Machine-learning estimates, not calculations

ML-r2SCAN+rVV10 gives the I4₁/a CaZnF₄(001)/R3̄m KPrO₂(101̄4) interface a work of separation of 1 J/m².

ML-r2SCAN+rVV10 gives the Pm3̄m TmIn₃(100)/P6₃/mmc Mg(0001) interface a work of separation of 1.5 J/m².